Estimates, from a fitted model

For each compound: ML-estimated bandgap [eV]; ML-estimated linear thermal expansion coefficient [ppm/°C]; ML-estimated volume per atom [Å³]; ML-estimated Vickers hardness H_V [GPa]
P6Cd2MoGe2: 0.83, 7.1, 20.0, 5.5
B0.02Ga0.98As: 1.40, 6.2, 22.4, 6.9
Be0.94Mg0.06Se: 4.00, 7.7, 17.56, 4.2
Fe0.99Hg0.01Se: 0.87, 16.1, 19.45, 1.8
BaB4P2O12: 7.73, 14.5, 11.44, 6.5
Bi0.46Sb1.54Se2.66S0.34: 0.98, 17.4, 26.9, 0.8
Bi2Mg(SO3)4: 3.84, 16.5, 14.04, 3.1
Ca3Se2Cl2: 4.11, 17.4, 26.6, 1.6